Neural-network predictions for materials that may not exist (not calculations):

| Crystal | Functional | Remark | E-modulus [GPa] |
|---|---|---|---|
| Ta0.7Zr0.3O2.35 glass | ML-r²SCAN+rVV10 | a learned potential made the glass | 102 |
| La0.53Bi0.47Ox glass | ML-r²SCAN+rVV10 | a learned potential made the glass | 52.8 |
| amorphous Hf75Si20Ta5 oxynitride with 12% N | ML-r²SCAN+rVV10 | a learned potential made the glass | 136 |
| amorphous Zr61Ti14La14As11 oxide | ML-r²SCAN+rVV10 | a learned potential made the glass | 116 |
| O0.56Si0.19B0.18H0.07 glass (ρ = 2.856 g/cm³) | ML-r²SCAN+rVV10 | a learned potential made the glass | 138 |
| Hf0.74Al0.26O1.87 glass | ML-r²SCAN+rVV10 | a learned potential made the glass | 155 |
| Co0.73Si0.16Ta0.11 glass | ML-r2SCAN | a learned potential made the glass; the modulus is about 15% above a fully relaxed glass's | 177 |
| Te0.59Sb0.28Si0.13 glass | ML-r²SCAN+rVV10 | a learned potential made the glass | 18.8 |